Surrogate-model predictions

With ML-r2SCAN+rVV10, we obtain for Fm-3m K2SnCl6(110) on Pnma ScAlO3(100) a work per unit area to separate the interface into two free surfaces of 0.5 J/m².
With ML-r2SCAN+rVV10, we obtain for the bcc Mo(111)/hexagonal ZnS(0001)A interface (remark: this method failed a lab check: work of separation) a work per unit area to separate the interface into two free surfaces of 2.24 J/m².
Calculations on the CsCl-type TbZn(100)/hexagonal TaSi2(10-11) interface with ML-r2SCAN+rVV10 yield a work per unit area to separate the interface into two free surfaces of 3.57 J/m².
With ML-r2SCAN+rVV10, we obtain for Fm-3m Ni(110) on F-43m BN(110) (remark: this method failed a lab check: work of separation) a work per unit area to separate the interface into two free surfaces of 2.55 J/m².
With ML-r2SCAN+rVV10, we obtain for the orthorhombic CaAg(010)/orthorhombic BaZnF4(010) interface (remark: this method failed a lab check: work of separation) a work per unit area to separate the interface into two free surfaces of 0.62 J/m².
With ML-r2SCAN+rVV10, we obtain for the orthorhombic PtGe2(110)/wurtzite CuI(0001)B interface (remark: this method failed a lab check: work of separation) a work per unit area to separate the interface into two free surfaces of 0.26 J/m².
With ML-r2SCAN+rVV10, we obtain for the rhombohedral Ni3Se2(01-12)/pyrochlore Ca2Ta2O7(110) interface (remark: this method failed a lab check: work of separation) a work per unit area to separate the interface into two free surfaces of 0.47 J/m².
With ML-r2SCAN+rVV10, we obtain for Pm-3m HoMg(110) on Cmce Ga(111) a work per unit area to separate the interface into two free surfaces of 2.37 J/m².
With ML-r2SCAN+rVV10, we obtain for the fcc Co(110)/fcc Ag(110) interface a work per unit area to separate the interface into two free surfaces of 2.43 J/m².
With ML-r2SCAN+rVV10, we obtain for Fm-3m Ir(110) on P6/mmm LaCu2(0001) a work per unit area to separate the interface into two free surfaces of 4.72 J/m².
With ML-r2SCAN+rVV10, we obtain for the CsCl-type NdZn(100)/monoclinic Ir4Si5(001) interface a work per unit area to separate the interface into two free surfaces of 3.38 J/m².
With ML-r2SCAN+rVV10, we obtain for the CsCl-type ThTe(100)/cubic YMg(110) interface a work per unit area to separate the interface into two free surfaces of 2.06 J/m².
Calculations on the cubic MgAu(111)/monoclinic Bi2In4S9(100) interface with ML-r2SCAN+rVV10 (remark: this method failed a lab check: work of separation) yield a work per unit area to separate the interface into two free surfaces of 0.85 J/m².
With ML-r2SCAN+rVV10, we obtain for the monoclinic Hf2Te(001)/α-V2C(110) interface a work per unit area to separate the interface into two free surfaces of 2.3 J/m².
With ML-r2SCAN+rVV10, we obtain for Pb(001) on LaPO4(001) (monazite structure) (remark: this method failed a lab check: a work of adhesion's change between two substrates) a reversible work per unit area to separate the interface into two free surfaces of 0.38 J/m².
With ML-r2SCAN+rVV10, we obtain for the tetragonal TiH2(112)/tetragonal CuAu(110) interface a work per unit area to separate the interface into two free surfaces of 2.35 J/m².
Calculations on the tetragonal Y2BiO2(103)/TiSi2(111) [Fddd] interface with ML-r2SCAN+rVV10 yield a work per unit area to separate the interface into two free surfaces of 1.1 J/m².
With ML-r2SCAN+rVV10, we obtain for the tetragonal Ba4Sb2O(101)/hexagonal WS2(0001) interface a work per unit area to separate the interface into two free surfaces of 0.44 J/m².
Calculations on the tetragonal InBi(001)/rhombohedral NaHF2(01-12) interface with ML-r2SCAN+rVV10 (remark: this method failed a lab check: work of separation) yield a work per unit area to separate the interface into two free surfaces of 0.21 J/m².
With ML-r2SCAN+rVV10, we obtain for P-3m1 PtSe2(0001) on R-3m PtCoO2(01-12) a work per unit area to separate the interface into two free surfaces of 1 J/m².
With ML-r2SCAN+rVV10, we obtain for the orthorhombic BaPd(010)/tetragonal PdHg(110) interface a work per unit area to separate the interface into two free surfaces of 1.39 J/m².
Calculations on the trigonal Sm2O2Se(01-11)/rock-salt LiH(100) interface with ML-r2SCAN+rVV10 yield a work per unit area to separate the interface into two free surfaces of 0.47 J/m².
With ML-r2SCAN+rVV10, we obtain for the orthorhombic Fe3Al2Si4(010)/orthorhombic BaZnF4(010) interface (remark: this method failed a lab check: work of separation) a work per unit area to separate the interface into two free surfaces of 0.82 J/m².
With ML-r2SCAN+rVV10, we obtain for the spinel ZnCr2O4(100)/orthorhombic Pb2OClF(010) interface a work per unit area to separate the interface into two free surfaces of 1.04 J/m².
Calculations on the tetragonal WSi2(101)/tetragonal MoSi2(101) interface with ML-r2SCAN+rVV10 yield a work per unit area to separate the interface into two free surfaces of 5.45 J/m².
Calculations on the cubic YSe(100)/orthorhombic BiTi8O7(010) interface with ML-r2SCAN+rVV10 yield a work per unit area to separate the interface into two free surfaces of 1.51 J/m².
Calculations on the monoclinic CaGa4O7(100)/orthorhombic Al4CO4(010) interface with ML-r2SCAN+rVV10 yield a work per unit area to separate the interface into two free surfaces of 1.89 J/m².
With ML-r2SCAN+rVV10, we obtain for Pnnm CrB4(100) on P-3m1 AgScSe2(10-10) (remark: this method failed a lab check: work of separation) a work per unit area to separate the interface into two free surfaces of 2.35 J/m².
Calculations on the bcc Mo(100)/cubic ZrMo2(111) interface with ML-r2SCAN+rVV10 yield a work per unit area to separate the interface into two free surfaces of 5.19 J/m².
With ML-r2SCAN+rVV10, we obtain for the C40 NbGe2(10-10)/α-MoGe2(001) interface a work per unit area to separate the interface into two free surfaces of 3.07 J/m².
With ML-r2SCAN+rVV10, we obtain for the hexagonal Hf(10-10)/CaFe2O4-type SrY2O4(100) interface (remark: this method failed a lab check: work of separation) a work per unit area to separate the interface into two free surfaces of 1.56 J/m².
With ML-r2SCAN+rVV10, we obtain for the tetragonal WSi2(001)/tetragonal Co2B(101) interface a work per unit area to separate the interface into two free surfaces of 4.46 J/m².